# Values estimated by a neural network for real and hypothetical materials (not first-principles results)

Calculations on tetragonal Tl₂CdGeS₄ (space group I4̄2m) with ML-r²SCAN yield a bulk modulus of 30.8 GPa.
With ML-PBEsol, we obtain for the (111) surface plane of tetragonal FeZn₂Ga (space group I4/mmm) a work function of 4.45 eV.
With ML-r²SCAN with HSE06's shift, we obtain for amorphous Ta-Nb-Ca-O (cation ratio Ta:Nb:Ca = 51:27:22) (remark: a learned potential made the glass; this method failed a lab check) an estimated Tauc gap of 4.52 eV.
Calculations on cubic NbN(100)/cubic ZnS(100) with ML-r²SCAN+rVV10 (remark: this method failed a lab check) yield a work of separation of 1.06 J/m².